Approximate values from a learned model for real and hypothetical materials.

We ran ML-r2SCAN+rVV10 with HSE06 band edges on CuAu(101) on LaScO3(010) (orthorhombic perovskite structure) and found that its n-SBH is 3.55 eV. When Cd(0001)/La2SiO5(−101) (X1 oxyorthosilicate structure) is calculated with ML-r2SCAN+rVV10 with HSE06 band edges, the n-SBH is 2.65 eV. When Bi(0001) on ZnF2(100) (rutile structure) is calculated with ML-r2SCAN+rVV10 with HSE06 band edges, the n-SBH is 0.47 eV. When Na(110)/AlPO4(10−12) (berlinite structure) is calculated with ML-r2SCAN+rVV10 with HSE06 band edges, the n-SBH is 1.50 eV. When TiAl(101)/HfO2(101) (tetragonal zirconia structure) is calculated with ML-r2SCAN+rVV10 with HSE06 band edges, the n-SBH is 1.84 eV. We ran ML-r2SCAN+rVV10 with HSE06 band edges on Cu(111) on LiCl(001) (rock salt structure) and found that its n-SBH is 4.09 eV. When Cu3Au(111)/CeO2(111) (fluorite structure) is calculated with ML-r2SCAN+rVV10 with HSE06 band edges, the n-SBH is 0.82 eV. When Sb(0001)/Y2SiO5(−111) (X2 oxyorthosilicate structure) is calculated with ML-r2SCAN+rVV10 with HSE06 band edges, the n-SBH is 3.48 eV. We ran ML-r2SCAN+rVV10 with HSE06 band edges on Al3Sc(111)/C(111) (diamond structure) and found that its n-SBH is 3.88 eV. We ran ML-r2SCAN+rVV10 with HSE06 band edges on W(110)/ZrO2(110) (polar orthorhombic hafnia structure) and found that its n-SBH is 1.67 eV. We ran ML-r2SCAN+rVV10 with HSE06 band edges on Ti(0001)/SiC(110) (zinc blende structure) and found that its n-SBH is 0.53 eV. When Pb(111)/B2O3(01−11) (trigonal boria structure) is calculated with ML-r2SCAN+rVV10 with HSE06 band edges, the n-SBH is 2.64 eV. We ran ML-r2SCAN+rVV10 with HSE06 band edges on Pb(001) on Ca-ended CaTiO3(010) (orthorhombic perovskite structure) and found that its n-SBH is 1.30 eV. We ran ML-r2SCAN+rVV10 with HSE06 band edges on Ru(0001)/LiGaO2(010) (β-NaFeO2 structure) and found that its n-SBH is 1.63 eV. We ran ML-r2SCAN+rVV10 with HSE06 band edges on La(111)/WO3(001) (monoclinic tungsten trioxide structure) and found that its n-SBH is 0.05 eV. When Cu(111)/SnO(001) (litharge structure) is calculated with ML-r2SCAN+rVV10 with HSE06 band edges, the n-SBH is -0.34 eV. When Os(0001) on Ta2O5(100) (B-type pentoxide structure) is calculated with ML-r2SCAN+rVV10 with HSE06 band edges, the n-SBH is 1.35 eV. We ran ML-r2SCAN+rVV10 with HSE06 band edges on Tl(0001)/YOF(0001) (rhombohedral oxyfluoride structure) and found that its n-SBH is 2.44 eV. When Re(0001)/BaF2(110) (fluorite structure) is calculated with ML-r2SCAN+rVV10 with HSE06 band edges, the n-SBH is 3.41 eV. When Ni(001) on Ga2O3(0001) (corundum structure) is calculated with ML-r2SCAN+rVV10 with HSE06 band edges, the n-SBH is 1.57 eV. When Mo(110)/Mg-ended KMgF3(001) (cubic perovskite structure) is calculated with ML-r2SCAN+rVV10 with HSE06 band edges, the n-SBH is 4.05 eV. When Fe(110)/Sr-ended SrZrO3(010) (orthorhombic perovskite structure) is calculated with ML-r2SCAN+rVV10 with HSE06 band edges, the n-SBH is 1.41 eV. When Os(0001)/Ga2O3(11−20) (corundum structure) is calculated with ML-r2SCAN+rVV10 with HSE06 band edges, the n-SBH is 1.14 eV. When Sn(100)/BeAl2O4(101) (olivine structure) is calculated with ML-r2SCAN+rVV10 with HSE06 band edges, the n-SBH is 4.57 eV.